| compound | method | remark | result |
|---|---|---|---|
| rhombohedral ScBO3 (10-11)/cubic ZrO2 (111) | ML-r2SCAN+rVV10 with HSE06 band edges | - | CBM of ScBO3 relative to ZrO2 1.16 eV |
| cubic GeTe (110)/cubic CaO (100) | ML-r2SCAN+rVV10 with HSE06 band edges | - | CBM of GeTe relative to CaO -2.97 eV |
| monoclinic Bi2O3 (010)/cubic Cu3NbSe4 (100) | ML-r2SCAN+rVV10 with HSE06 band edges | - | CBM of Bi2O3 relative to Cu3NbSe4 0.09 eV |
| cubic VFeSb (100)/orthorhombic SrHfO3 (001) | ML-r2SCAN+rVV10 with HSE06 band edges | - | CBM of VFeSb relative to SrHfO3 -1.04 eV |
| half-Heusler NdPdBi (110)/cubic BN (110) | ML-r2SCAN+rVV10 with HSE06 band edges | 4f levels left out | CBM of NdPdBi relative to BN -2.26 eV |
| rhombohedral LaCuO2 (01-12)/monoclinic Cu2SnS3 (010) | ML-r2SCAN+rVV10 with HSE06 band edges | - | CBM of LaCuO2 relative to Cu2SnS3 1.91 eV |
| cubic Cs2GeF6 (111)/rhombohedral CdCN2 (11-20) | ML-r2SCAN+rVV10 with HSE06 band edges | - | CBM of Cs2GeF6 relative to CdCN2 0.37 eV |
| orthorhombic AlGaN2 (010) [wurtzite (10-10)]/orthorhombic ScAlN2 (100) [wurtzite (11-20)] | ML-r2SCAN+rVV10 with HSE06 band edges | - | CBM of AlGaN2 relative to ScAlN2 -0.15 eV |